Rough figures, taken from calculations and perturbed at random

An Al vacancy adjacent to a Zn substitutional on Al in α-Al2O3 was studied in approximate HSE06 hybrid DFT (remark: Zn_Al–v_Al(0) can rearrange into a lower defect; Zn_Al–v_Al can rearrange into a lower defect), where its transition level ε(0/-) measured from the VBM equals 1.47 eV.

Within approximate HSE06 hybrid DFT, a H interstitial adjacent to a Ge substitutional on Al in 2H-AlN is found to have a transition level ε(2+/0) measured from the VBM of 2.56 eV.

A Sc substitutional on Hf in monoclinic HfO2 [#14] was studied in approximate HSE06 hybrid DFT (remark: the host may rearrange around Sc_Hf(+1)), where its transition level ε(+/0) measured from the VBM equals 0.06 eV.

Within approximate HSE06 hybrid DFT, a Si vacancy adjacent to a vanadium substitutional on Si in 4H-SiC [#186] (remark: vanadium_Si–v_Si can rearrange into a lower defect) is found to have a transition level ε(2-/3-) measured from the VBM of 2.92 eV.

A Si substitutional on Ge adjacent to a Hf substitutional on Ge in quartz-type GeO2 was studied in approximate HSE06 hybrid DFT, where its transition level ε(+/0) measured from the VBM equals 0.14 eV.

A La substitutional on Hf adjacent to a C substitutional on O in monoclinic ordered Hf0.5Zr0.5O2 [#7] (ordered alloy) was studied in approximate HSE06 hybrid DFT (remark: the host may rearrange around C_O–La_Hf(+5); C_O–La_Hf(+5) may not be converged), where its transition level ε(5+/+) measured from the VBM equals 2.81 eV.

Within approximate HSE06 hybrid DFT, a Fe substitutional on Ga adjacent to a C substitutional on N in wurtzite GaN (remark: C_N–Fe_Ga(+3) has rearranged away from the named sites) is found to have a transition level ε(3+/0) measured from the VBM of 0.37 eV.

Within approximate HSE06 hybrid DFT, a substitutional P atom adjacent to a substitutional P atom in diamond (C) (remark: P_C–P_C(0) has rearranged away from the named sites; the host may rearrange around P_C–P_C(0)) is found to have a transition level ε(2+/0) measured from the VBM of 2.8 eV.